Estimated by a model fitted to DFT

[ML-predicted r²SCAN] GeO2 [P42/mnm], C migration by the interstitial mechanism, rutile, charge 0: migration barrier = 1.53 eV
[ML-r²SCAN] zincblende CdTe [F-43m, #216], Ta diffusing interstitially, 2+ charge state: migration barrier = 1.2 eV
[surrogate HSE] rhombohedral LiTaO3 [R3c, #161], Mn diffusing interstitially, 3+ charge state: migration barrier = 1.9 eV
[surrogate r²SCAN] ZrO2 [P21/c], Cr migration by the interstitial mechanism, monoclinic, charge +6: migration barrier = 2.15 eV
[surrogate HSE] ordered zincblende In0.5Ga0.5As [P-4m2, #115], Re diffusing interstitially, 2+ charge state: migration barrier = 1.04 eV
[ML-estimated HSE] ZnTe [F-43m], B migration by the vacancy mechanism, zinc-blende, on Zn's site, paired with a vacancy of Zn, charge -1: migration barrier = 1.99 eV
[ML-predicted r²SCAN] rocksalt ZrN [Fm-3m, #225], V_N-mediated Y_N diffusion: migration barrier = 3.68 eV
[ML-predicted HSE] Si [Fd-3m], Cr migration by the vacancy mechanism, diamond-cubic, on Si's site, paired with a vacancy of Si, charge 0: migration barrier = 1.45 eV
[surrogate r²SCAN] In2O3 [Ia-3], Re migration by the vacancy mechanism, bixbyite, on In's site, paired with a vacancy of In, charge -3: migration barrier = 2.9 eV
[surrogate r²SCAN] SiC [P63mc], Ta migration by the interstitial mechanism, 4H, charge +2: migration barrier = 2.18 eV
[ML-estimated HSE] rhombohedral LaAlO3 [R-3c, #167], Ga diffusing interstitially, 3+ charge state: migration barrier = 0.98 eV
[ML-estimated r²SCAN] rutile TiO2 [P42/mnm, #136], Al diffusing interstitially, 1+ charge state: migration barrier = 1.32 eV
[ML-HSE] zincblende GaSb [F-43m, #216], Ge diffusing interstitially, 2- charge state: migration barrier = 0.91 eV
[ML-r²SCAN] zircon-type HfSiO4 [I41/amd, #141], V_O-mediated As_O diffusion, 1- charge state: migration barrier = 3.93 eV
[ML-estimated r²SCAN] tetragonal SnO [P4/nmm, #129], W diffusing interstitially, 6+ charge state: migration barrier = 1.59 eV
[surrogate r²SCAN] fluorite-type CaF2 [Fm-3m, #225], V_Ca-mediated Ge_Ca diffusion, 2- charge state: migration barrier = 1.74 eV